Estimated by a model fitted to DFT

With ML-estimated r²SCAN+rVV10, we obtain for Fd-3m PrPt2(110) on a P42/mnm MgF2(100) substrate (remark: this method failed a lab check: work of separation) a work of separation W_sep of 0.99 J m-2.
Calculations on Fm-3m YSe(100) on a Pnma K2SO4(001) substrate with ML-estimated r²SCAN+rVV10 (remark: this method failed a lab check: work of separation) yield a work of separation W_sep of 0.4 J m-2.
With ML-estimated r²SCAN+rVV10, we obtain for Pm-3m MgPd(100) on Pm-3m VTc(111) a work of separation W_sep of 3.83 J m-2.
Calculations on Pm-3n Mo3Si(111) on a P21/m Ir4Si5(001) substrate with ML-estimated r²SCAN+rVV10 yield a work of separation W_sep of 4.72 J m-2.
With ML-estimated r²SCAN+rVV10, we obtain for Pm-3m TmAu(111) on Cmcm YSi(010) a work of separation W_sep of 2.15 J m-2.
Calculations on Fm-3m NdSb(100) on an I41/amd HfSiO4(110) substrate with ML-estimated r²SCAN+rVV10 (remark: this method failed a lab check: work of separation) yield a work of separation W_sep of 0.69 J m-2.
With ML-estimated r²SCAN+rVV10, we obtain for C2/c SrGa4O7(100) on a Pna21 BeSiN2(100) substrate a work of separation W_sep of 2.95 J m-2.
With ML-estimated r²SCAN+rVV10, we obtain for P42/n Hf3Ge(100) on P63/mmc Re(10-11) a work of separation W_sep of 4.7 J m-2.